Estimated by a model fitted to DFT

At the ML-r²SCAN+rVV10 level, P42/mnm RuO2(100) on Fd-3m YNi2(110) shows a work of separation of 4.2 J/m².

At the ML-r²SCAN+rVV10 level, tetragonal Hf2Ge(112) on an orthorhombic Co2Si(001) substrate shows a work of separation of 4 J/m².

According to ML-r²SCAN+rVV10, cubic LaSn3(110) on a tetragonal NbIr(110) substrate has a work of separation of 2.8 J/m².

At the ML-r²SCAN+rVV10 level, monoclinic MoO2(10-1) on an orthorhombic Co2Si(001) substrate shows a work of separation of 1.9 J/m².

According to ML-r²SCAN+rVV10, cubic TiPtSn(110) on a tetragonal HfO2(100) substrate has a work of separation of 1.9 J/m².

At the ML-r²SCAN+rVV10 level, cubic Nb3Sn(111) on a cubic Cs2PtCl6(111) substrate (remark: this method failed a lab check: work of separation) shows a work of separation of 1.5 J/m².

According to ML-r²SCAN+rVV10, cubic VFeSb(100) on a cubic CsAu(110) substrate has a work of separation of 1.2 J/m².

At the ML-r²SCAN+rVV10 level, cubic Nb3Sn(111) on an orthorhombic FeAl6(001) substrate shows a work of separation of 4 J/m².